These calculated values have been blurred a little, so none is exact.

Based on approximate DFT (r2SCAN), the segregation energy (from the interior of AlN) for Sc in place of Al or Ga at the interface of AlN on GaN(0001) (0.71×10¹⁴ per cm²) is estimated at 0.02 eV.
The approximate DFT (r2SCAN) migration barrier (in all three dimensions) for interstitial fluorine diffusion in fluorite-type nickel disilicide is about 0.87 eV.
Density functional theory with approximate DFT (r2SCAN) puts the solute-vacancy binding energy (positive if they attract) for diffusion of the Ag_Rh-Va_Rh complex in fcc rhodium at 0.3 eV.
For a magnesium thioaluminate/antimonene heterobilayer, we find the approximate r2SCAN+rVV10 with HSE06 band edges electron barrier from the lower sheet into the upper to be about 0.56 eV.
Estimated transition level above valence band (0/-1) for a titanium atom occupying a hafnium lattice site neighboring a sulfur atom occupying an oxygen lattice site (Ti_Hf–S_O) in baddeleyite-type hafnium oxide (approximate hybrid DFT (HSE06)): 3.65 eV.
Entry for Y dissolved in Cu at 450 K: approximate DFT (r2SCAN) segregation energy at the deepest site = -1.8 eV.
Using approximate DFT (r2SCAN), we find that the migration barrier (in all three dimensions) for interstitial indium diffusion in bixbyite yttrium oxide (triply positive) is 1.13 eV.
Question: For Ag migration by the interstitial mechanism in HfO2 (P21/c, monoclinic, charge +2, unpaired electrons: 1), what is the upper bound on the migration barrier (in all three dimensions) in approximate DFT (r2SCAN)? Answer: 2.58 eV.
We report the approximate dielectric-dependent hybrid+SOC hole barrier from the first layer into the second for the β-(In₀.₁₂₅Ga₀.₈₇₅)₂O₃/β-Al₀.₇₅In₀.₂₅GaO₃ heterojunction on a (010) β-Al₀.₇₅In₀.₂₅GaO₃ substrate (remark: this method failed a lab check: barrier for holes) as 0.1 eV.
Note that the approximate r2SCAN (VASP, relaxed) segregation energy from the bulk for B for Si in plane 1 (site 2, with 1 Ti and 4 Si as neighbours) at a contact of amorphous Ti0.33Si0.67 on Si, sample 3 is -0.6 eV.
The approximate DFT (r2SCAN) prediction for the upper bound on the migration barrier (in all three dimensions) of diffusion of the Sc_Zn-Va_Zn complex in wurtzite zinc oxide (singly negative) is 1.10 eV.
If approximate DFT (r2SCAN) is used for a sulfur atom occupying an oxygen lattice site neighboring a sulfur atom occupying an oxygen lattice site (S_O–S_O) in α-quartz silica (P3₂21, trigonal) (remark: at or just beyond a band edge in HSE06), the resulting transition level above valence band (0/-1) is about 7.41 eV.
Note on O as an interstitial at the interface of Ge on Si(001) (1.69×10¹⁴ per cm²) (remark: a nearly equal site gives another shift): partition energy (inside Ge less inside Si) with approximate DFT (r2SCAN) is 1.63 eV.
In the case of In substituting for Ge or Si at the Si/Si₀.₇₅Ge₀.₂₅(001) interface (sheet concentration of 0.83×10¹⁴ atoms/cm²) (remark: the alloy is an ordered stand-in), the segregation energy (from the interior of Si) from approximate DFT (r2SCAN) is -0.1 eV.
